These calculated values have been blurred a little, so none is exact

When Ti on Hf's site next to Y on Hf's site in ferroelectric orthorhombic HfO2 is calculated with approximate HSE06, the pair binding energy at total charge -1 is 0.3 eV.